# A fitted model's guesses for real and hypothetical materials (not first-principles results)

[ML-r2SCAN with HSE06 band edges] TaNi3/InGaAs2 (110) interface (remark: this method failed a lab check): n-type Schottky barrier height = -0.1 eV
[ML-r2SCAN with HSE06 band edges] vanadium aluminum carbide/3C-SiC (110) interface (remark: this method failed a lab check): n-type Schottky barrier height = 0.4 eV
[ML-r2SCAN with HSE06 band edges] ScCu/aluminum nitride (10-10) interface (remark: this method failed a lab check): n-type Schottky barrier height = 2.5 eV
[ML-r2SCAN with HSE06 band edges] CuAl/H-terminated diamond (111) interface (remark: this method failed a lab check): n-type Schottky barrier height = 4.8 eV
[ML-r2SCAN with HSE06 band edges] Pd2Si on InP(110) (remark: this method failed a lab check): n-type Schottky barrier height = 0.4 eV
[ML-r2SCAN with HSE06 band edges] iron monostannide/InAlP2 (110) interface (remark: this method failed a lab check): n-type Schottky barrier height = 1.0 eV
[ML-r2SCAN with HSE06 band edges] niobium carbide/Cd2SeTe (110) interface (remark: this method failed a lab check): n-type Schottky barrier height = -0.2 eV
[ML-r2SCAN with HSE06 band edges] Ti3Ir/germanium (001) interface (remark: this method failed a lab check): n-type Schottky barrier height = 0.4 eV